Compound  Space group  System  Theory  Remark  Formation energy ΔEf with the Fermi level at the center of the bandgap [eV]
ZnCd2Te3  Cc, No. 9  silver substitutional on zinc (Ag_{Zn}), under the most favorable growth conditions for the defect  ML-r2SCAN+rVV10 with HSE06 band edges  further charges may be stable  0.15